Properties predicted by machine learning for possibly hypothetical materials

C20H22B2S2O14 in P-1 by ML-r²SCAN+rVV10 -> predicted bandgap 3.3 eV
Ba7SrCa5 in Pmn21 by ML-DFT-r2SCAN -> Drude plasma energy ħΩ_p 1.1 eV
aluminum arsenide in F-43m, neutral vacancy on the As sublattice, As-rich by ML-r²SCAN+rVV10 -> formation enthalpy 4.7 eV
a-SiO2/(Ag,Be)Ox/a-HfO2 (Ag:Be = 75:25 in the interlayer) by ML-DFT-r2SCAN (remark: a learned potential made the glass; this method failed a lab check; the HfO2 is largely crystalline) -> gate threshold voltage shift -0.82 V
calcium dodecaboride (100) in Fm-3m by ML-DFT-r2SCAN -> F adsorption energy (r2SCAN) -2.3 eV
Pm-3m MgAu(111) on I41/amd CaCrO4(110) by ML-r²SCAN+rVV10 (remark: this method failed a lab check) -> ideal work of separation 1.4 J m-2
Y2BiO2(001)/AgAlSe2(101) stack by ML-r²SCAN+rVV10 with HSE06 band edges (remark: this method failed a lab check) -> n-type SBH 0.4 eV
C6H4ClIO (010) in P21/c by ML-DFT-r2SCAN -> ionization energy 5.6 eV
P2SeO7 in Pa-3, substitutional F impurity at the O site, growth conditions giving the lowest defect formation energy by ML-r²SCAN with HSE06 band edges (remark: further charges may be stable) -> formation energy ΔEf with the Fermi level at the center of the bandgap 0.7 eV
YPt2 on Cd2SeTe(110) by ML-DFT-r2SCAN -> interfacial energy γ 0.2 J m-2
Co2GaAl6Ca in P2/c by ML-DFT-r2SCAN -> predicted bandgap 0.0 eV
Zr2In5Ge4Ru3 in P1 by ML-DFT-HSE06 -> predicted bandgap 0.0 eV
VB2(10-11)/Na3OCl(100) stack by ML-r²SCAN+rVV10 with HSE06 band edges (remark: this method failed a lab check) -> n-type SBH 0.5 eV
amorphous Zr90Mg10 oxide by ML-r²SCAN with HSE06's shift (remark: a learned potential made the glass; this method failed a lab check) -> predicted Eg (Tauc) 5.1 eV
I-42d CuAlTe2(001) on P41212 SiO2(100) by ML-r²SCAN+rVV10 with HSE06 band edges -> Ev(CuAlTe2) - Ev(SiO2) 4.0 eV
a-SiO2/(Mg,Rb)Ox/a-HfO2 (Mg:Rb = 75:25 in the interlayer) by ML-DFT-r2SCAN (remark: a learned potential made the glass; this method failed a lab check; the HfO2 is largely crystalline) -> gate threshold voltage shift -0.86 V
NH4CaCl3 in Pmc21 by ML-DD-r²SCANH with spin-orbit coupling -> predicted bandgap 8.7 eV
glassy P2O5-SiO2 (42.9 mol% P2O5, balance SiO2) by ML-r²SCAN with HSE06's shift (remark: a learned potential made the glass; this method failed a lab check) -> predicted Eg (Tauc) 7.6 eV
V2NiSe5 in Cmcm by ML-r²SCAN+rVV10 -> Drude plasma energy ħΩ_p 1.1 eV
Sn3Se2S2 in C2/m by ML-r²SCAN+rVV10 -> B0 28 GPa
RbCu2H3Se2O10 in C2/m by ML-DFT-HSE06 -> predicted bandgap 4.1 eV
Cr11O15Cl3 in R-3 by ML-r²SCAN+U -> valence-band hole effective mass 12 m_e
SnCdCu2Te2S2 in C2 by ML-r²SCAN+rVV10 -> B0 61 GPa
Zr4TeS11 in Pm by ML-r²SCAN+rVV10 -> B0 37 GPa